Q: What does ML-r2SCAN+rVV10 give for CaGeN₂(001) (I4̄2d) with a NaCl(110) (Fm3̄m) overlayer (remark: this method failed a lab check)?
A: The W_sep is 0.74 J m⁻².

Q: What does ML-r2SCAN+rVV10 give for Zr₃GeO₈(101) (I4̄2m) with a BaO(100) (Fm3̄m) overlayer (remark: this method failed a lab check)?
A: The W_sep is 1.70 J m⁻².

Task: estimate the ML-r2SCAN+rVV10 result for Fm-3m Rh(111) on P63/mcm Ti5Si3(10-10), fit 4 (remark: this method failed a lab check).
Answer: W_sep 5.87 J m⁻²

Q: What does ML-r2SCAN+rVV10 give for Cu₂MgSiS₄(010) (Pmn2₁) with a ScAl₃(100) (Pm3̄m) overlayer (remark: this method failed a lab check)?
A: The W_sep is 1.04 J m⁻².

Task: estimate the ML-r2SCAN+rVV10 result for WSe₂(0001) (P6₃/mmc) with a HfO₂(100) (P4₂/nmc) overlayer (remark: this method failed a lab check).
Answer: W_sep 0.51 J m⁻²

Task: estimate the ML-r2SCAN+rVV10 result for P42/mnm MgF2(100) on Pa-3 CuS2(100) (remark: this method failed a lab check).
Answer: W_sep 0.32 J m⁻²

Q: What does ML-r2SCAN+rVV10 give for BaHCl(001) (P4/nmm) with a TlBr(100) (Pm3̄m) overlayer (remark: this method failed a lab check)?
A: The W_sep is 0.26 J m⁻².

Q: What does ML-r2SCAN+rVV10 give for PbSe(100) (Fm3̄m) with a Ba₂HfS₄(001) (I4/mmm) overlayer (remark: this method failed a lab check)?
A: The W_sep is 0.55 J m⁻².